## Cs3LiSi4P4 (P3)
ML-DFT-r2SCAN results
electronic contribution to the dielectric constant from r2SCAN: 5.7

## Ni29Ir2O32 (Cm)
ML-r2SCAN+U and HSE06 results
high-frequency relative permittivity: 5.3

## BaLa4Ti4O15 (P3c1)
ML-DFT-HSE06 results
high-frequency relative permittivity: 4.9

## KCuGaF6 (Pnma)
ML-DFT-HSE06 results
high-frequency relative permittivity: 2.1

## dugganite-type Pb3Mn3(TeO6)(PO4)2
ML-r2SCAN+U and HSE06 results
high-frequency relative permittivity: 3.5

## Rb2BaSnGe4O12 (P-6c2)
ML-DFT-r2SCAN results
high-frequency relative permittivity: 2.9

## KHg4InGa4Se6S6 (P1)
ML-DFT-r2SCAN results
electronic contribution to the dielectric constant from r2SCAN: 6.5

## Mg3Zn2CdS3O3 (R3m)
ML-DFT-HSE06 results
high-frequency relative permittivity: 4.2

## Zn2AuTaTe4 (Pma2)
ML-DFT-r2SCAN results
electronic contribution to the dielectric constant from r2SCAN: 9

## Ca4Zn2Sn3O12 (P1)
ML-DFT-r2SCAN results
high-frequency relative permittivity: 3.9

## LiSrNbO4 (P31c)
ML-DFT-r2SCAN results
high-frequency relative permittivity: 3.2

## CaMgF4 (Cmc21)
ML-DFT-r2SCAN results
high-frequency relative permittivity: 2.1